The following values are all machine-learning estimates of the named functional's results, rather than calculations or measurements. Some random noise has been added.

The surrogate DFT (r2SCAN) prediction for the interface segregation energy (referenced to the dopant inside the semiconductor, negative if the best interface site attracts it) of an extra Mo atom between lattice sites at the interface between tungsten and silicon(001) (remark: an idealized interface) is -2.5 eV.
What does surrogate DFT (r2SCAN) give for the best-site segregation energy (interface minus semiconductor interior) of S at an interstitial site in the interfacial region of chromium/silicon(111) (remark: an idealized interface)? about -1.6 eV.
The surrogate DFT (r2SCAN) value of the segregation energy per atom (most stable interface position minus a position inside the semiconductor) for the Cu interstitial at the germanium(111) face beneath a layer of Pt3Si (cementite type) (remark: an idealized interface) is -2.1 eV.
The surrogate DFT (r2SCAN) prediction for the best-site segregation energy of an extra Ni atom between lattice sites sitting between the LaIr5 (relaxed from COD 1523280) film and the silicon(111) surface (remark: an idealized interface) is -1.6 eV.
The short answer is that the surrogate DFT (r2SCAN) dopant segregation energy for an interface between Gd3Si5 and silicon(110) containing a substitutional Mg atom (remark: an idealized interface) is -3.2 eV.
Note that the surrogate DFT (r2SCAN) segregation energy per dopant atom for the zinc (hcp)/silicon(001) interface with S on the Si sublattice (remark: an idealized interface) is about -1.94 eV.
With surrogate DFT (r2SCAN), the dopant segregation energy for Al at an interstitial site in the interfacial region of ruthenium dioxide (rutile type)/SiGe(001) (remark: an idealized interface) is -4.9 eV.
Within surrogate DFT (r2SCAN), the segregation energy per dopant atom for the S_Si substitutional defect at the interface that silicon(001) forms with Ho2Si2O7 (remark: an idealized interface; a learned potential made the glass) comes to -1.8 eV.
The surrogate DFT (r2SCAN) data give the interface segregation energy for the Na_i defect at the interface of erbium (hcp) on silicon(111) (remark: an idealized interface) as -1.3 eV.
The entry for Ni at an interstitial site at the ScNiGa2 (relaxed from COD 1522446)/silicon(001) interface (remark: an idealized interface) records the surrogate DFT (r2SCAN) interfacial segregation energy (energy at the preferred interface site, taking the semiconductor interior as zero) as -1.7 eV.
